Formula  Symmetry  Functional  F_vib including zero-point energy at 100 K [meV/atom]
BiCrUO6  P-31c  ML-r2SCAN+U  57
KMo3O6  P-1  ML-DFT (r2SCAN)  65